Estimated by a model fitted to DFT

When YPt2(100) (Fd-3m) grown on ScB12(100) (Fm-3m) is calculated with estimated r²SCAN+rVV10, the work per unit area to separate the interface into two free surfaces is 3.89 J/m².
When WC(10-11) (P-6m2) grown on HfSe3(001) (P2_1/m) is calculated with estimated r²SCAN+rVV10 (remark: this method failed a lab check: work of separation), the work per unit area to separate the interface into two free surfaces is 2.2 J/m².
When Cu2CdGeSe4(001) (I-42m) grown on PrScO3(101) (Pnma) is calculated with estimated r²SCAN+rVV10, the work per unit area to separate the interface into two free surfaces is 1.07 J/m².
When Mo2GaC(0001) (P6_3/mmc) grown on Hf2Ge(112) (I4/mcm) is calculated with estimated r²SCAN+rVV10, the work per unit area to separate the interface into two free surfaces is 4.43 J/m².